Properties predicted by machine learning (not calculations).

A (122) slab of Ta4Nb2Si6Ni3Rh3 (Amm2, #38) was studied in ML-r²SCAN, where its E_surf equals 2.28 J/m^2.
A (310) slab of Na3Ca4F12 (Im-3, #204) was studied in ML-r²SCAN, where its E_surf equals 0.48 J/m^2.
Within ML-r2SCAN+rVV10, a (0001) slab of Cs2PdPt3S6 (R-3m, #166) is found to have an E_surf of 0.22 J/m^2.
A (100) slab of LaAlAu2 (Pmmn, #59) was studied in ML-r²SCAN, where its E_surf equals 1.02 J/m^2.
A (100) slab of silicon(IV) sulfide (SiS2) (I-43m, #217) was studied in ML-r²SCAN, where its E_surf equals 0.35 J/m^2.
A (021) slab of C14H14Zr (Cc, #9) was studied in ML-r2SCAN+rVV10, where its E_surf equals 0.12 J/m^2.
A (10-10) slab of YIr2 (P63/mmc, #194) was studied in ML-r2SCAN+rVV10, where its E_surf equals 2.39 J/m^2.
Within ML-r2SCAN+rVV10, the (110) surface of Y2ZrSe5 (Cmcm) is found to have an E_surf of 0.47 J/m^2.